Formula  Symmetry  Functional  Optical anisotropy Δn
Ge3 Mo1 O6  P312  ML-r²SCAN  0.211
6H-Ba₃Cr₂WO₉  P6₃/mmc  ML-HSE06, on the structure from r2SCAN+U, of the electrons alone, at long wavelengths  0.048
HgY₂Ga₂O₇ (mercury yttrium gallium oxide)  C2  ML-r²SCAN  0.063
Hf1 Ni3 O19 Sr12 Ti1  Cc  ML-HSE06, on the structure from r2SCAN, of the electrons alone, at long wavelengths  0.045
Ag2 Ba1 Ge1 S4  Ama2  ML-r²SCAN  0.147
S3 Te1 Zn4  Pmn2₁  ML-HSEsol, of the electrons alone, at long wavelengths  0.022
CaAl12O19  P2/c  ML-HSE  0.012
CaSr2CoO5  I4/mcm  ML-HSE  0.109
As4 Cd1 Mg1 Si2  I-4  ML-r²SCAN  0.039
As2 Ir2 O13 Pt1 Zn3  R-3m  ML-r2SCANh, of the electrons alone, at long wavelengths  0.220
GaTaC₂ (gallium tantalum carbide)  Pna2₁  ML-r2SCAN, of the electrons alone, at long wavelengths  0.153
Tm₃AlO₆ (thulium aluminum oxide)  Cmc2₁  ML-HSE  0.027